Compound	Space group	Theory	Δn
TaPO4	P-1	ML-r2SCAN	0.263
Gd3VO6	R-3	ML-r²SCAN+U and HSE06	0.032
Zn2HgMgSe4	I-42m	ML-r²SCAN and r²SCAN+rVV10	0.023
Ga2ZnGeP4	Pmn2_1	ML-r²SCAN, of the electrons alone, at long wavelengths	0.047